Estimates for ideal, clean interfaces

According to ML-predicted r²SCAN+rVV10, Ni3Si(111) on Na3P(0001) (remark: this method failed a lab check: work of separation) has an interface separation energy of 0.9 J/m².
According to ML-predicted r²SCAN+rVV10, BaPd(010) on SrAgP(0001) (remark: this method failed a lab check: work of separation) has an interface separation energy of 1.03 J/m².
At the ML-predicted r²SCAN+rVV10 level, Pd4S(100) on TaNi3(100) shows an interface separation energy of 4.17 J/m².
According to ML-predicted r²SCAN+rVV10, Ta2AlC(0001) on Si(100) (remark: this method failed a lab check: work of separation) has an interface separation energy of 3.97 J/m².
At the ML-predicted r²SCAN+rVV10 level, Fm-3m Th(111) on P6/mmm SrPd5(11-21) shows an interface separation energy of 3.69 J/m².
At the ML-predicted r²SCAN+rVV10 level, CaBr2(100) on HfSiO4(101) shows an interface separation energy of 0.87 J/m².
At the ML-predicted r²SCAN+rVV10 level, β-W(110) on NbSb2(20-1) shows an interface separation energy of 3.36 J/m².
According to ML-predicted r²SCAN+rVV10, NbIr3(100) on CuAu3(100) has an interface separation energy of 5.06 J/m².
At the ML-predicted r²SCAN+rVV10 level, MoP(10-10) on TiSe(10-10) shows an interface separation energy of 1.17 J/m².
At the ML-predicted r²SCAN+rVV10 level, TiN(001) on AlN(11−20) (wurtzite structure) (remark: this method failed its lab check) shows a work of interfacial separation per unit area of 1.43 J/m².
At the ML-predicted r²SCAN+rVV10 level, Be(0001) on MoSi2(001) (molybdenum disilicide structure) (remark: this method has passed no lab check, and failed one on pairs that react) shows a work of interfacial separation per unit area of 2.43 J/m².
At the ML-predicted r²SCAN+rVV10 level, P63/mmc Be(0001) on Pm-3m LuPd(111) shows an interface separation energy of 2.96 J/m².
At the ML-predicted r²SCAN+rVV10 level, Nb5Te4(110) on Nb5B6(010) shows an interface separation energy of 2.29 J/m².
At the ML-predicted r²SCAN+rVV10 level, ZrB12(110) on Au(100) shows an interface separation energy of 2.85 J/m².
At the ML-predicted r²SCAN+rVV10 level, P42/n Nb3Si(100) on Fm-3m HfC(100) shows an interface separation energy of 2.84 J/m².
According to ML-predicted r²SCAN+rVV10, MoC(10-10) on MgCl2(0001) (remark: this method failed a lab check: work of separation) has an interface separation energy of 0.36 J/m².
According to ML-predicted r²SCAN+rVV10, a CuZn(110)/MgB2(10−11) (aluminium diboride type) stack (remark: this method has passed no lab check, and failed one on pairs that react) has a work of interfacial separation per unit area of 2.42 J/m².
According to ML-predicted r²SCAN+rVV10, TiW(100) [bcc (100)] on Bi4Se3(0001) has an interface separation energy of 2.66 J/m².
At the ML-predicted r²SCAN+rVV10 level, LaCu2(0001) on TlInS2(10-10) (remark: this method failed a lab check: work of separation) shows an interface separation energy of 1.89 J/m².
At the ML-predicted r²SCAN+rVV10 level, Mo2N(001) on AgBr(100) (remark: this method failed a lab check: work of separation) shows an interface separation energy of 1.36 J/m².
According to ML-predicted r²SCAN+rVV10, Pm-3m YZn(111) on Fd-3m LiGa(110) has an interface separation energy of 1.93 J/m².
At the ML-predicted r²SCAN+rVV10 level, I-42d ZnGeAs2(100) on Pnma SrSnO3(010) shows an interface separation energy of 1.4 J/m².
At the ML-predicted r²SCAN+rVV10 level, Mo3Te4(10-11) on Ti2N(110) shows an interface separation energy of 2.46 J/m².
At the ML-predicted r²SCAN+rVV10 level, LaGa2(0001) on Pd4S(110) shows an interface separation energy of 3.6 J/m².